Properties predicted by machine learning for materials that may not exist (not simulated directly).

When orthorhombic Cu3AuIn (Imma) is calculated with ML-r2SCAN, the Drude plasma frequency is 7.0 eV.

We ran ML-r²SCAN+rVV10 on tetragonal Lu12Cr8Te6Se9 (P4/m) and found that its Drude plasma frequency is 1.7 eV.

We ran ML-r²SCAN, from the Fermi surface on tetragonal Co2Pd3Zn4 (I4/mmm) and found that its direction-averaged plasma frequency is 5.2 eV.

We ran ML-r2SCAN on orthorhombic Fe2RhIr3 (Cmcm) and found that its Drude plasma frequency is 3.3 eV.